Approximate values from a learned model for materials that may not exist (not first-principles results):

[ML-r2SCAN] C8H10F2N6O3 (space group P-1): Debye temperature = 328 K
[ML-r2SCAN] Mg3Ir2As7 (space group C2/c, No. 15): cohesive energy with spin-orbit coupling = 3.58 eV/atom
[ML-r2SCAN] ZnGaIr (space group P4/nmm, No. 129): interband ε2 (0.5 eV) = 4.7
[ML-r2SCAN] Ca2RhPtSi4 (space group Amm2, No. 38): resistivity times mean free path along best axis = 12.2 ×10⁻¹⁶ Ω m²
[ML-r2SCAN+rVV10] Sr2S3 (space group P2_1/m, No. 11): zero point energy = 32.0 meV/atom
[ML-r2SCAN+U] YCr3Bi2O9 (space group Pnma), at 300 K: heat capacity weighted anharmonic linewidth percent of frequency = 2.98
[ML-r2SCAN with HSE06 band edges] Sr3WN4 (space group Pmn2_1, No. 31), Sr on the W site, defect formation energy minimized over growth conditions (remark: further charges may be stable): formation energy with Fermi level at valence band top (charge +1) = 3.49 eV
[ML-r2SCAN] TaVRuAl (space group P-6m2): lowest plasmon = 20.0 eV